Rough figures, taken from calculations and perturbed at random

1. β-Ga2O3 (C2/m), Ca atom occupying a Ga site paired with a H interstitial: approximate HSE06 binding energy for all-neutral constituents 4.56 eV
2. sapphire (Al2O3), vacancy on the O site beside substitutional Ge on the Al sublattice: approximate HSE06 (remark: Ge_Al–v_O can rearrange into a lower defect) binding energy with the Fermi level at the valence band's top -1.08 eV
3. wurtzite GaN, nearest-neighbour configuration of Ge substituting for Ga and C on the Ga sublattice: approximate HSE06 neutral-state association energy 0.38 eV
4. quartz (SiO2) (P3221), one P atom in place of a host Si atom and the Zr-on-Si substitution on neighbouring sites: approximate HSE06 (remark: the host may rearrange around P_Si–Zr_Si(-1)) association energy for P_Si(-1) + Zr_Si(0) → P_Si–Zr_Si(-1) 1.62 eV
5. HfSiO4 (I41/amd), complex of Si substituting for Hf and a single F atom replacing O at nearest-neighbour separation: approximate HSE06 (remark: F_O–Si_Hf(-5) can rearrange into a lower defect; some electrons of F_O–Si_Hf(-5) may be the host's own; F_O–Si_Hf(-5) may not be converged; the host may rearrange around F_O(-1)) energy lowering upon pairing, F_O(-1) + Si_Hf(-2) + 2 e⁻ → F_O–Si_Hf(-5) -0.1 eV
6. ZB GaAs, nearest-neighbor pair of Zn on the Ga site and As on the Ga site: approximate HSE06 binding energy of the complex formed via As_Ga(+2) + Zn_Ga(-1) → As_Ga–Zn_Ga(+1) 0.53 eV
7. wurtzite AlN (P63mc), B substituting for Al next to a S atom occupying a N site: approximate HSE06 pair binding energy for a Fermi level at the valence band's top 0.46 eV
8. alpha-Ge, In at a Ge site beside an Al_Ge substitution: approximate HSE06 binding energy with the Fermi level at mid-gap -0.81 eV
9. Si-I, Sb on the Si sublattice and Sb at a site normally held by Si side by side: approximate HSE06 binding energy of the complex formed via Sb_Si(+1) + Sb_Si(+1) + e⁻ → Sb_Si–Sb_Si(+1) -0.11 eV
10. zinc-blende ZnS, H_i-H_i pair: approximate HSE06 binding energy (Fermi level at the conduction band's bottom) 0.22 eV
11. cubic Sc2O3 (Ia-3), Si on Sc's site next to interstitial H: approximate HSE06 binding energy (positive if they attract) (Si_Sc(-1) + H_i(-1) → Si_Sc–H_i(-2)) -0.27 eV
12. zinc-blende InP (F-43m), oxygen substituting for phosphorus next to silicon on the indium site: approximate HSE06 fixed-charge binding energy (q = 0) 1.34 eV
13. 2H-WSe2, complex of Re substituting for W and an empty Se lattice site at nearest-neighbour separation: approximate HSE06 (remark: the donor level of Re_W is probably too deep) binding energy of the pair in charge state 0 1.37 eV
14. rhombohedral LaAlO3, nearest-neighbor pair of a La vacancy and substitutional Sr on the La sublattice: approximate HSE06 (remark: Sr_La–v_La(+1) has rearranged away from the named sites; the host may rearrange around Sr_La–v_La(+1); a lower state of Sr_La–v_La(+1) may be missing) binding energy (positive if they attract) (Sr_La(0) + v_La(+1) → Sr_La–v_La(+1)) 1.26 eV
15. monoclinic ZrO2, Si_Zr-Ti_Zr complex: approximate HSE06 (remark: some electrons of Si_Zr–Ti_Zr(-3) may be the host's own; some electrons of Si_Zr(-2) may be the host's own) binding energy for E_F pinned at the conduction band's bottom -0.09 eV
16. In0.5Ga0.5As, with In and Ga in alternate (001) planes (the real alloy is mostly random), complex of a S atom occupying an As site and Sn in place of one In atom: approximate HSE06 neutral complex dissociation energy -0.78 eV